Predictions of a model fitted to DFT for materials that may not exist (not first-principles results)

formula  method  remark  estimated band gap energy by the Tauc method [eV]
a-Si16.1Al13Ta6O61.7N3.2  ML-r²SCAN with HSE06's shift  a learned potential made the glass; this method failed a lab check  4.98
amorphous calcium-germanium-arsenic (47 at.% Ca, 22 at.% Ge and 31 at.% As)  ML-r²SCAN with HSE06's shift  a learned potential made the glass; this method failed a lab check  1.83
amorphous W-doped HfO2 (8 cation % W)  ML-r²SCAN with HSE06's shift  a learned potential made the glass; this method failed a lab check  4.39
amorphous nickel-tellurium-selenium (19 at.% Ni, 74 at.% Te and 7 at.% Se)  ML-r²SCAN with HSE06's shift  a learned potential made the glass; this method failed a lab check  0.79